Machine-learning estimates, not calculations

α-Al$_2$O$_3$, La$_{Al}$-Be$_{Al}$ associate by ML-HSE06 (remark: shallow levels aren't counted) → transition level ε(0/1+) measured from the VBM 1.2 eV
hafnium oxide (HfO$_2$) (space group No. 29), Y$_{Hf}$-In$_{Hf}$ associate by ML-predicted HSE06 → E$_{bind}$ (In$_{Hf}^{•}$ + Y$_{Hf}^{×}$ ⇌ (In$_{Hf}$-Y$_{Hf}$)$^{•}$, positive means attraction) 0.76 eV
bixbyite In$_2$O$_3$ (space group No. 206), Na$_{i}$-S$_{O}$ associate by ML-estimated HSE06 → E$_{bind}$ (S$_{O}^{••}$ + Na$_{i}^{•}$ ⇌ (S$_{O}$-Na$_{i}$)$^{•••}$, positive means attraction) -0.52 eV
zirconium oxide (ZrO$_2$) (space group No. 14), Si$_{i}$ migration, monoclinic, q=-2 by ML-r2SCAN → migration barrier 1.97 eV